Estimated by a model fitted to DFT

{"compound": "indium gallium zinc oxide", "space_group": "P2/m, monoclinic", "system": "complex formed by a Re-on-In substitution and interstitial vanadium, modeled as an ordered alloy", "method": "ML-estimated HSE06", "remark": "shallow levels aren't counted", "(+/0) thermodynamic transition level above the valence band edge [eV]": 2.89}
{"compound": "anatase (titanium(IV) oxide)", "system": "complex formed by a Li-on-Ti substitution and interstitial Cr", "method": "ML-predicted HSE06", "remark": "shallow levels aren't counted", "(-/2-) thermodynamic transition level above the valence band edge [eV]": 3.19}